Machine-learning estimates for materials that may not exist

formula; theory; remark; result
Al₀.₇₅Ga₀.₂₅As₀.₁₈₇₅P₀.₅₆₂₅Sb₀.₂₅/Al₀.₀₆₂₅In₀.₉₃₇₅P on GaAs(001); ML-HSE06 with spin–orbit coupling; this method failed a lab check; conduction-band edge of In₀.₉₃₇₅Al₀.₀₆₂₅P above that of Al₀.₇₅Ga₀.₂₅As₀.₁₈₇₅P₀.₅₆₂₅Sb₀.₂₅ -0.18 eV
Ga₀.₀₆₂₅Al₀.₉₃₇₅Sb/InP₀.₁₂₅As₀.₈₇₅ on InP(001); ML-HSE06 with spin–orbit coupling; this method failed a lab check; conduction-band edge of InAs₀.₈₇₅P₀.₁₂₅ above that of Al₀.₉₃₇₅Ga₀.₀₆₂₅Sb -0.98 eV